Predictions of a model fitted to DFT (not simulated directly):

[ML-r2SCAN+rVV10] InGaSb2(100) [zincblende (110)] on HfGeO4(001): shortest distance across = 2.22 Å
[ML-r2SCAN+rVV10] LiBr(110) on HfPdSn(110): shortest distance across = 2.64 Å
[ML-r2SCAN+rVV10] W2C(101) on Nd2O2Te(101): shortest distance across = 2.03 Å
[ML-r2SCAN+rVV10] Sc2O2S(0001) on Fe(100), lattice match 4: shortest distance across = 1.96 Å
[ML-r2SCAN+rVV10] NiMnSb(100) on SrCaSn(001): shortest distance across = 2.56 Å
[ML-r2SCAN+rVV10] SrTa2O6(001) on AgGaSe2(103): shortest distance across = 1.87 Å
[ML-r2SCAN+rVV10] Im-3m Li(110) on Fm-3m Sc(111), fit 4: shortest distance across = 2.99 Å
[ML-r2SCAN+rVV10] TaSb2(20-1) on CuInS2(103): shortest distance across = 2.48 Å
[ML-r2SCAN+rVV10] R-3m Bi2Se3(0001) on I41/amd HfSiO4(110): shortest distance across = 3.10 Å
[ML-r2SCAN+rVV10] Na2HgO2(110) on Ge(111): shortest distance across = 1.86 Å
[ML-r2SCAN+rVV10] Fm-3m PaN(100) on I-42d CuGaSe2(110): shortest distance across = 2.69 Å
[ML-r2SCAN+rVV10] SrF2(110) on Si3Ge(210) [diamond structure (310)]: shortest distance across = 1.74 Å
[ML-r2SCAN+rVV10] BeSe(110) on Ag2SiS3(001): shortest distance across = 2.17 Å
[ML-r2SCAN+rVV10] I4/mcm Fe2B(001) on P-62m Pt2Si(10-10): shortest distance across = 2.15 Å
[ML-r2SCAN+rVV10] TaSi2(10-10) on cubic ZrO2(111): shortest distance across = 1.86 Å
[ML-r2SCAN+rVV10] I4/mcm TlInSe2(100) on Fm-3m K2Pt(110): shortest distance across = 2.70 Å
[ML-r2SCAN+rVV10] TaMoN(001) on NaCl(110): shortest distance across = 2.70 Å
[ML-r2SCAN+rVV10] Sr4P2O(101) on CdTe(110): shortest distance across = 2.47 Å
[ML-r2SCAN+rVV10] P-3m1 La2O3(0001) on P21/c La2SiO5(100): shortest distance across = 2.39 Å
[ML-r2SCAN+rVV10] HoRh(110) on SrSn(111): shortest distance across = 2.70 Å
[ML-r2SCAN+rVV10] MoO3(100) on Pb2O3(100): shortest distance across = 2.73 Å
[ML-r2SCAN+rVV10] tetragonal YSi2(001) on IrO2(110): shortest distance across = 1.71 Å
[ML-r2SCAN+rVV10] Y3Al5O12(110) on CaO(100): shortest distance across = 1.84 Å
[ML-r2SCAN+rVV10] cubic ZnS(110) on CsF(100): shortest distance across = 2.07 Å